Approximate values from a learned model for materials that may not exist

When Rb₃Li₂₅Tl₂Se₁₅ in C2/c, No. 15 is calculated with ML-DFT (r2SCAN), the splitting between the lowest and second-lowest conduction bands is 0.14 eV. We ran ML-DFT (r2SCAN) on LiBa₄YIr₂O₁₂ in R3̄m, No. 166 and found that its splitting between the lowest and second-lowest conduction bands is 0.09 eV.